Output of a DFT surrogate for possibly hypothetical materials (not simulated directly):

Formula	Space group	System	Functional	Remark	Result
S71Sn29 glass	-	-	ML-r2SCAN+rVV10	a learned potential made the glass	mass density 3.58 g/cm^3
a-Ga37.7Ta4.7O36.3N21.3	-	-	ML-r²SCAN	a learned potential made the glass	predicted band gap (tail states included) 2.48 eV
Ti4AuSe8	R-3m, rhombohedral	-	ML-r2SCAN, quasi-harmonic to first order	-	αV/3 at 300 K (r2SCAN) 18.3 ppm/°C
CdTe(110) with a ReSi overlayer	-	-	ML-r²SCAN	-	interface energy 1.66 J/m²
I4/mmm MoSi2(110) on I41/a SrZnF4(001)	-	-	ML-r2SCAN+rVV10 with HSE06 band edges	this method failed a lab check	Schottky barrier to the conduction band 1.65 eV
In2O3–HfO2–P2O5 glass (52.9 mol% In2O3, 31.9 mol% HfO2, 15.1 mol% P2O5)	-	-	ML-r2SCAN+rVV10	a learned potential made the glass	elastic modulus (E) 98 GPa
OsBi31O32Se16	P4mm, tetragonal	-	ML-r²SCAN	-	modulus of rigidity (G) 30.2 GPa
Ca3Mo2O11Te	P-1, triclinic	-	ML-r2SCAN+U	-	predicted E_gap 3.28 eV
NiGa2Al2MgSe8	P-1, triclinic	-	ML-r2SCAN+rVV10	-	predicted E_gap 0.88 eV
(100)-oriented Mn2CrAs3 surface	P2/m, monoclinic	-	an ML model of the study of adsorption in HSE06 (starting from r2SCAN+rVV10's structures)	-	energy of adsorption of CO from the Heyd–Scuseria–Ernzerhof (HSE06) functional -0.94 eV
Fd-3m Si(111) on I4/mcm SrS2(112)	-	-	ML-r2SCAN+rVV10 with HSE06 band edges	-	valence band offset of the film with respect to the substrate 0.67 eV
NaOH bilayer	-	-	ML-r2SCAN+rVV10	this method failed a lab check	separation energy per unit area 0.379 J/m²
PtSe2 monolayer contacted by VN(100)	-	-	ML-r2SCAN+rVV10	-	unrelaxed work of adhesion 0.81 J/m²
4H-SiC(000-1) with a HfPd3 overlayer	-	-	ML-r2SCAN with HSE06 band edges	this method failed a lab check	Schottky barrier to the conduction band 1.21 eV
interface of β-(Al0.25Ga0.75)2O3 with β-Al1.25In0.25Ga0.5O3, coherently strained to (−201)-oriented β-AlIn0.25Ga0.75O3	-	-	an ML model of a dielectric-dependent hybrid + SOC	this method failed a lab check	conduction band offset of the second layer with respect to the first layer 0.45 eV
Fe2B3	Cmcm, orthorhombic	V_B migration, path: the easiest	ML-r2SCAN on a learned potential's paths	-	activation energy for migration 0.66 eV
largely disordered PbTi in contact with a-ZrO2	-	-	ML-r²SCAN	a learned potential made the glass	unrelaxed W_sep 1.92 J/m²
SnHgTl2Se4	I-42m, tetragonal	temperature: 300	ML-r2SCAN+rVV10	-	average LTC at 300 K excluding isotope scattering, from r2SCAN Boltzmann transport calculations 0.38 W/(m K)
Sb2SeCl	R-3m	-	ML-r2SCAN+rVV10	-	ΔEf -0.40 eV per atom
SiO2(101) (P41212) covered by tetragonal PbTiO3(100), fit 3	-	-	ML-r2SCAN+rVV10	this method failed a lab check	work of separation per unit area 2.20 J/m²
(001)-oriented Er2S3 surface	P21/m, monoclinic	-	ML-r²SCAN	-	surface formation energy 0.63 J/m²
Ag2BeBa2GeSe6	P-1, triclinic	-	ML-r2SCAN+rVV10	-	modulus of rigidity (G) 16.9 GPa
MgWN2	P63mc	Mg migration by the interstitial mechanism, path: the easiest	ML-r2SCAN on a learned potential's paths	-	activation energy for migration 0.70 eV
Se66Te22In12 glass	-	-	ML-r2SCAN+rVV10	a learned potential made the glass	mass density 5.04 g/cm^3